Estimates for ideal, clean interfaces

| Compound | Functional | Remark | Work of separation [J/m²] |
|---|---|---|---|
| bcc Ta(100)/hexagonal In2Se3(10-10) interface | ML-r2SCAN+rVV10 | this method failed a lab check: work of separation | 2.83 |
| cubic LaZn(110)/cubic HfRu(110) interface | ML-r2SCAN+rVV10 | - | 2.92 |
| P6/mmm YSi2(10-11) on Fm-3m ErAs(100) | ML-r2SCAN+rVV10 | - | 1.08 |
| rhombohedral BaNiF6(11-20)/tetragonal ZrO2(101) interface | ML-r2SCAN+rVV10 | - | 0.78 |
| cubic TaIr3(111)/orthorhombic BeSiN2(100) interface | ML-r2SCAN+rVV10 | this method failed a lab check: work of separation | 3.82 |
| Pm-3m Cu3Au(100) on P63/mmc Ti3Al(10-10) | ML-r2SCAN+rVV10 | - | 3.86 |
| cubic LaSe(100)/Heusler Co2FeSi(110) interface | ML-r2SCAN+rVV10 | - | 1.92 |
| cubic LaZn(100)/cubic BaF2(111) interface | ML-r2SCAN+rVV10 | this method failed a lab check: work of separation | 0.77 |
| zinc-blende AlSb(111)B/orthorhombic SnS(100) interface | ML-r2SCAN+rVV10 | - | 0.64 |
| Au(111) deposited on rhombohedral MoB2-type MoB2(01−12) | ML-r2SCAN+rVV10 | this method has passed no lab check, and failed one on pairs that react | 2.83 |
| cubic HfB12(100)/orthorhombic TlF(100) interface | ML-r2SCAN+rVV10 | this method failed a lab check: work of separation | 0.62 |
| orthorhombic Ru2Si(010)/antiperovskite Sr3BiN(110) interface | ML-r2SCAN+rVV10 | this method failed a lab check: work of separation | 1.23 |
| tetragonal LaOF(100)/cubic CdS(100) interface | ML-r2SCAN+rVV10 | - | 1.02 |
| cubic NbO(100)/tetragonal VNi3(001) interface | ML-r2SCAN+rVV10 | - | 4.57 |
| X1-La2SiO5(100)/c-BN(110) interface | ML-r2SCAN+rVV10 | - | 1.18 |
| Pm-3m LaZn(100) on Im-3m W(111) | ML-r2SCAN+rVV10 | - | 3.94 |